* a-SiO2/a-HfO2 (oxide layer: 75% W + 25% Pb): ML-r²SCAN (remark: a learned potential made the glass; this method failed a lab check; the HfO2 is largely crystalline) threshold shift -0.447 V
* amorphous Si65Mo35 oxynitride with 70% N: ML-r2SCAN+rVV10 (remark: a learned potential made the glass) density 4.05 g/cm³
* TlCe(SO3)2 in C2/c: ML-HSE estimated band gap 4.25 eV
* YP6Ru3O24 in P21, (001) surface, from the bulk band edges: ML-HSE ionization energy 8.89 eV
* Hf3Sc on a-HfSiO4: ML-r²SCAN (remark: a learned potential made the glass; this method failed a lab check) effective work function 3.80 eV
* ScNi4H4 in I4/m, (310) surface: ML-r²SCAN work function 4.30 eV
* Hf10Al4Zn6Mo5 in P-3, (10-10) surface: ML-r²SCAN work function 4.05 eV
* La2FeRhTe6 in P21/c: ML-GGA-PBEsol phonon-limited resistivity at 300 K 144 μΩ cm
* Sc6AgBiTe2Se10 in P-1: ML-HSE estimated band gap 0.77 eV
* RhCr4 in P3121, neutral Cr vacancy, Cr-rich: ML-r²SCAN formation energy 1.80 eV
* Rb2TlPaF8 in I-4m2, (112) surface: ML-r²SCAN ionization energy 7.11 eV
* KMg4P3 in R-3m, temperature: 300: ML-r²SCAN mean lattice thermal conductivity with one isotope of each element at 300 K by the Boltzmann equation in r2SCAN 3.8 W/(m K)
* melt-quenched amorphous Se0.68Ge0.27S0.05: ML-r2SCAN+rVV10 (remark: a learned potential made the glass) formation energy -0.16 eV/atom
* molybdenum(110) on Ca-terminated calcium titanate (010): ML-r2SCAN+rVV10 (remark: this method failed a lab check) work of separation 1.34 J/m²
* calcium chloride (010) (Pnnm) on copper germanide (100) (Pmmn): ML-r2SCAN+rVV10 (remark: this method failed a lab check) work of separation 0.50 J/m²
* amorphous Zn41Cr30Sn29 oxide: ML-r²SCAN (remark: a learned potential made the glass) static dielectric constant 14.8